crystal	symmetry	case	functional	energy of formation [eV]
CsTi(HSbO3)2	Cmc21	neutral H vacancy, H-rich	ML-r²SCAN+U	1.25
Bi₃SbTe₆	No. 160	neutral vacant Te site (Va_{Te}), Te-rich	ML-r²SCAN+rVV10	1.70
Na₇Tl₅In₂₄Se₂₉ (sodium thallium indium selenide)	No. 58	neutral vacant In site (Va_{In}), In-rich	ML-r²SCAN+rVV10	1.25
Y₄P₂Se₃	No. 12	neutral vacant Se site (Va_{Se}), Se-rich	ML-DFT (r2SCAN)	4.22
BaSc₂MnS₅ (barium scandium manganese sulfide)	No. 140	neutral vacant Ba site (Va_{Ba}), Ba-rich	ML-DFT (r2SCAN)	6.69
Li3GaS4	R-3m	neutral Li vacancy, Li-rich	ML-DFT (r2SCAN)	3.17
Na₃CoI₅ (sodium cobalt iodide)	No. 140	neutral vacant Na site (Va_{Na}), Na-rich	ML-r²SCAN+U+rVV10	3.36
HgAl₂Te₄ (mercury aluminum telluride)	No. 31	neutral vacant Te site (Va_{Te}), Te-rich	ML-r²SCAN+rVV10	1.73